These calculated values have been blurred a little, so none is exact

With approximate HSE06, we obtain for Ag migration by the interstitial mechanism in BN in F-43m (zinc-blende, charge +1) a migration barrier for 3D diffusion of 1.62 eV.
With approximate HSE06, we obtain for interstitial Ag (Ag(i)) diffusion in rutile TiO2 (charge state +2, unpaired electrons: 1) (remark: The test that the top is a first-order saddle didn't settle) a migration energy barrier along the [0 0 1] direction of 0.86 eV.
With approximate r²SCAN, we obtain for interstitial Au (Au(i)) diffusion in α-quartz GeO2 (charge state +1) a migration energy barrier along the [0 0 1] direction of 0.74 eV.
With approximate r²SCAN, we obtain for interstitial Au (Au(i)) diffusion in rutile SnO2 (charge state +1) a migration energy barrier along the [0 0 1] direction of 0.33 eV.
Calculations on Ge migration by the interstitial mechanism in Y3Al5O12 in Ia-3d (garnet, charge +4) with approximate r²SCAN (remark: r2SCAN's barrier changed by -0.59 eV from the smaller supercell to the larger, so it may not be converged in the cell's size; In r2SCAN a form with the displaced host atom further from the guest, or the host further rearranged, lies up to 0.6 eV below the lowest compact form) yield a migration barrier for 3D diffusion of 1.67 eV.
Calculations on interstitial Ga (Ga(i)) diffusion in bulk 2H-WSe2 (charge state +1) with approximate r²SCAN (remark: r2SCAN's barrier changed by -0.13 eV from the smaller supercell to the larger, so it may not be converged in the cell's size) yield a migration barrier in the (0 0 1) plane of 1.53 eV.
With approximate r²SCAN, we obtain for Zn migration by the vacancy mechanism in TaN in P-6m2 (WC-type, on Ta's site, paired with a vacancy of Ta) a migration barrier in the (0 0 1) plane of 3.23 eV.
Calculations on interstitial Br (Br(i)) diffusion in rhombohedral YOF (charge state -1) with approximate r²SCAN (remark: In r2SCAN a form with the displaced host atom further from the guest, or the host further rearranged, lies up to 0.3 eV below the lowest compact form) yield a migration barrier in the (0 0 1) plane of 0.68 eV.